Machine-learning estimates for materials that may not exist.

When In2 Sb1 Te1 (R-3m, #166) is calculated with ML-r²SCAN+rVV10, the interband ε2 (2 eV) is 32.
We ran ML-r2SCAN meta-GGA on Ca3 N2 Si2 (I4/mmm, #139) and found that its interband ε2 (2 eV) is 3.3.
When Hf2ZrMn (Cmcm) is calculated with ML-r2SCAN meta-GGA, the interband ε2 (2 eV) is 23.
We ran ML-r2SCAN meta-GGA on Ag1 Mg2 Pd3 (R-3m, #166) and found that its interband ε2 (2 eV) is 14.